Machine-learning estimates, not calculations

At the surrogate r2SCAN+rVV10 level, a Mo3B2 (100)/Cu2HgSiTe4 (001) stack (remark: this method failed a lab check: work of separation) shows a work per unit area to separate the interface into two free surfaces of 2.6 J/m2. At the surrogate r2SCAN+rVV10 level, P63/mmc Ho(10-10) on Pnma Pt2Ge3(201) shows a work per unit area to separate the interface into two free surfaces of 3.4 J/m2.